Estimated by a model fitted to DFT

crystal; method; work per unit area to separate the interface into two free surfaces [J/m^2]
P213 PdGa(100) on Cmcm ScSi(001); ML-estimated r2SCAN+rVV10; 2.34
ThOTe (001) grown on KSmS2 (0001); ML-estimated r2SCAN+rVV10; 0.2
Fm-3m Rh2P(110) on P-6m2 WN(10-10); ML-estimated r2SCAN+rVV10; 1.77
P63/mmc Sr(0001) on Cmcm VB(010); ML-estimated r2SCAN+rVV10; 2.2